| Crystal | Symmetry | Method | Remark | Result |
|---|---|---|---|---|
| tetragonal InGe2TaO8 | I-4m2, #119 | ML-DFT (r2SCAN) | - | κ_L,min 1.54 W m-1 K-1 |
| tetragonal CsGdTe4 | P4/nbm, #125 | ML-DFT (r2SCAN) | - | Young's modulus (Y) 39.4 GPa |
| rhombohedral Na2CaPbCl6 | R3, #146 | ML-r2SCAN+rVV10 | - | volume 26.6 A^3/atom |
| Ni2Si/AlGaN2(10-10) | - | ML-r2SCAN with HSE06 band edges | this method failed a lab check | φ_Bp 2.43 eV |
| rhombohedral BiCa2HfO6 | R3, #146 | ML-DFT (r2SCAN) | - | effective mass of electrons in the (001) plane 2.37 m₀ |
| monoclinic Ba3LaFe2P2Se12 | P2_1/m, #11 | ML-r2SCAN+U | - | formation energy with SOC -1.24 eV per atom |
| cubic SrTiO3(110) on a monoclinic MgV2O6(10-1) substrate, lattice match 4 | - | ML-r2SCAN+rVV10 | - | interface dipole barrier -0.78 eV |
| hexagonal ScTiGa12Au | P6/mmm, #191 | ML-DFT (r2SCAN) | - | 44 component of the elastic stiffness tensor in Voigt notation 24.8 GPa |